Estimates, from a fitted model

# ML-estimated Debye temperature [kelvins]; ML-estimated highest phonon frequency [cm^-1]; ML-estimated average atomic volume [Å³]
P<sub>0.7</sub>Au<sub>0.3</sub>: 292, 502, 18.74
LuPt<sub>3</sub>B<sub>2</sub>: 287, 667, 13.48
SiSr<sub>2.95</sub>Ca<sub>0.05</sub> (Pm-3n, no. 223): 199, 199, 39.9
Hg<sub>0.57</sub>Mg<sub>0.43</sub>O: 254, 684, 13.49
SrAlCd3: 214, 236, 24.9
Si<sub>2</sub>Cd: 344, 390, 20.5
YbP<sub>3</sub>Se<sub>9</sub>: 154, 462, 27.3
B4SeRu4: 471, 719, 11.15
LuCu4O: 279, 417, 13.06
Lu<sub>0.65</sub>Sc<sub>0.35</sub>MnSi: 369, 366, 16.96
Tl<sub>3</sub>PS<sub>3</sub>: 121, 468, 26.1
Al<sub>2</sub>Cu<sub>5</sub>Gd: 329, 318, 14.79
Hf3Zr2AlSn3: 299, 305, 21.0
HfTaTi: 174, 236, 19.43
LaCu<sub>4</sub>Au (F-43m, no. 216): 248, 247, 16.05
SrSn<sub>2</sub>Mo<sub>2</sub>: 242, 254, 23.4
TmGa4Pt2: 272, 254, 16.98
TaRu<sub>2</sub>B<sub>2</sub>: 444, 639, 11.14
Re<sub>7</sub>W<sub>3</sub>: 358, 197, 14.99
TmGa3Sn (#221): 222, 210, 20.9
Lu<sub>0.85</sub>Tb<sub>0.15</sub>Os<sub>2</sub>: 265, 276, 17.44
chromous oxide (CrO): 513, 433, 10.27
Ba<sub>2</sub>K<sub>2</sub>Co(TeO)<sub>2</sub>: 171, 509, 27.5
Ce<sub>4</sub>Ge<sub>2</sub>AgZn: 200, 183, 26.3
Te<sub>7</sub>RuSb<sub>4</sub>: 172, 181, 30.0
LaCoC<sub>2</sub>: 446, 1068, 13.84
NdNiPS: 337, 348, 17.84
Bi<sub>5</sub>In<sub>4</sub>Rb<sub>2</sub>: 114, 124, 34.6
S<sub>5</sub>SeZn<sub>6</sub>: 325, 331, 20.2
NaInNiP<sub>2</sub>O<sub>8</sub>: 486, 1174, 11.78
LaFe<sub>3</sub>P: 335, 360, 15.77
Na4CrCl7: 248, 327, 23.4